Surrogate-model predictions

Crystal & Symmetry & System & Method & Result \\
\hline
HfZrO4 & Pc & Fe migration by the interstitial mechanism, ordered ferroelectric, charge +2 & ML-predicted HSE06 & diffusion barrier 2.64 eV \\
Si & Fd-3m & interstitial Cl diffusion, diamond-cubic, charge -1 & ML-predicted r2SCAN & migration energy 1.11 eV \\
LaAlO3 & - & interstitial Sb atom, q = +1, rhombohedral & surrogate r2SCAN & activation energy for migration 1.12 eV \\
HfSiO4 & - & N interstitial [+1], zircon-type & ML-r2SCAN & migration barrier 1.87 eV \\